Estimates, from a fitted model

For each compound: ML-estimated atomic volume [Å^3]; ML-estimated bulk modulus [GPa]; ML-estimated Young modulus [gigapascals]; ML-estimated enthalpy of formation ΔH_f [eV per atom]
PrIn2IO4 [P4/mmm] = 17.46 80 91 -2.25
RbCoSe3H12O4 = 13.19 17.3 19.8 -0.76
Rb6Cd2Pd3Br12Cl8 = 30.0 16.4 20.7 -1.26
Na2CrSiO5 = 11.75 86 117 -2.54
Ca2Al2Pb2O9 = 12.52 128 155 -2.47
cubic NbNiP [F-43m] = 13.04 212 269 -0.87
MnP2HPb2O9 = 12.98 58 70 -2.04
Ti5Co2.3H0.7 = 13.60 153 157 -0.31
Ga6Pb3F2O11 [P21] = 13.41 89 108 -2.02
rhombohedral LaCo0.79Rh0.21O3 [R-3c] = 11.59 148 147 -2.54
Na2NiH6P4N4O3 = 11.71 33.3 51 -0.93
Ba6Li2Cr2N8O = 17.76 67 76 -1.12
LaBWO6 = 12.61 114 120 -2.87
Zr2Cr4Ge5 = 15.15 132 200 -0.43
orthorhombic Ba6P4S11O5 [Pnma] = 23.2 38.8 51 -2.05
Y2GeFe2O8 = 12.01 163 174 -2.66
Co6SnP4 = 12.16 181 243 -0.52
FeCuP0.75V0.25O5 = 11.22 105 124 -1.86
Tl2C4PbO4 = 16.94 28.9 35.2 -0.62
La2SN = 21.4 99 132 -2.08
NaK2Mg2H5Se4O14 = 12.57 36.5 61 -1.54
RbMnC3N3P = 17.72 30.0 38.4 -0.18
Y2(Zn2Ge)3 = 18.07 84 136 -0.45
Dy4O4Se4Zr = 18.91 95 119 -3.00
GeH5C3Cl4O3 = 15.56 8.9 13.2 -0.72
AsPdC2NO3 = 16.60 14.7 21.1 -0.60
Mn0.96Ir0.04O [Fm-3m] = 11.07 152 143 -1.95
VMnZnO4 = 11.24 146 133 -2.22
Sr2PrTaS6 = 23.6 66 78 -1.97
TmV2 = 18.61 91 70 0.00
NiSnGa2 = 17.18 94 109 -0.28
KSnF4 = 16.13 31.4 39.2 -2.73